# Predictions of a model fitted to DFT for known or invented materials (not calculations)

SmPdSi₂ (Cmcm, no. 63) / ML-DFT-r2SCAN / elastic constant (C66) 61.4 GPa
La₂TiIn₂ (C2/m, no. 12) / ML-DFT-r2SCAN / elastic constant (C66) 33.8 GPa
HfNbSb₄ (Cm, no. 8) / ML-DFT-r2SCAN / elastic constant (C66) 63.1 GPa
WPd₄Ag (Pmmm, no. 47) / ML-DFT-r2SCAN / elastic constant (C66) 107.3 GPa
Na₆VCr₇N₁₁ (I4̄2m, no. 121) / ML-DFT-r2SCAN / elastic constant (C66) 69.5 GPa
CaY₂Zr₃O₆ (C2/m, no. 12) / ML-DFT-r2SCAN / elastic constant (C66) 93.7 GPa
LaCrRh₄In₂ (P4/mmm, no. 123) / ML-DFT-r2SCAN / elastic constant (C66) 37.0 GPa
KCo(SO₄)F (I4̄m2, no. 119) / ML-r²SCAN+U / elastic constant (C66) 28.8 GPa
C₂₄H₂₆N₄Ni₂O₁₆ (P1̄, no. 2) / ML-r²SCAN+rVV10 / elastic constant (C66) 11.5 GPa
La₃Mg₅Nb₃InO₃ (C2/m, no. 12) / ML-DFT-r2SCAN / elastic constant (C66) 47.0 GPa
Ag₂NiCoF₆ (P2₁/c, no. 14) / ML-r²SCAN+U / elastic constant (C66) 29.1 GPa
LiFeS₄O₁₀ (Pnc2, no. 30) / ML-r²SCAN+U / elastic constant (C66) 25.0 GPa
CoNi2Al3Si4 (I4/mmm) / ML-DFT-r2SCAN / elastic constant (C66) 74.7 GPa
MgAuIn4 (P4/mmm) / ML-DFT-r2SCAN / elastic constant (C66) 16.7 GPa
Ca5BiSe4 (C2/m) / ML-r²SCAN+rVV10 / elastic constant (C66) 30.6 GPa
ordered SrPd₂Sn₀.₅Ge₁.₅ (P4/mmm, no. 123) / ML-DFT-r2SCAN / elastic constant (C66) 21.8 GPa
Ti3MgO (Cmcm) / ML-DFT-r2SCAN / elastic constant (C66) 80.8 GPa
In6NiPt (P4/mmm) / ML-DFT-r2SCAN / elastic constant (C66) 29.5 GPa
Tb₅YN₄ (Cm, no. 8) / ML-DFT-r2SCAN / elastic constant (C66) 69.8 GPa
YPoF (Amm2, no. 38) / ML-r²SCAN+rVV10 / elastic constant (C66) 36.1 GPa
ordered LaPt₂In₀.₅Al₁.₅ (P4̄2m, no. 111) / ML-DFT-r2SCAN / elastic constant (C66) 1.0 GPa
Li₂CdSnS₄ (C2/c, no. 15) / ML-r²SCAN+rVV10 / elastic constant (C66) 18.6 GPa
Rb2ReO3Br3 (I222) / ML-r²SCAN+rVV10 / elastic constant (C66) 7.6 GPa
RaZn₂Sn₂O₇ (I4/mmm, no. 139) / ML-DFT-r2SCAN / elastic constant (C66) 87.5 GPa
MnRu₆Y₃ (P2₁/m, no. 11) / ML-DFT-r2SCAN / elastic constant (C66) 46.1 GPa
YScZn2 (P4/mmm) / ML-DFT-r2SCAN / elastic constant (C66) 61.5 GPa
CaNb₆Ga (Cmce, no. 64) / ML-DFT-r2SCAN / elastic constant (C66) 38.5 GPa
Zr₂RhSn₃ (P4mm, no. 99) / ML-DFT-r2SCAN / elastic constant (C66) 77.2 GPa
AgSb₃O₈ (C2/m, no. 12) / ML-DFT-r2SCAN / elastic constant (C66) 44.8 GPa
BiZrO₄ (P1, no. 1) / ML-r²SCAN+U / elastic constant (C66) 61.8 GPa
K2MnFe3Bi5S14 (C2) / ML-r²SCAN+rVV10 / elastic constant (C66) 16.6 GPa
SrLa₂O₄ (Cmcm, no. 63) / ML-DFT-r2SCAN / elastic constant (C66) 32.6 GPa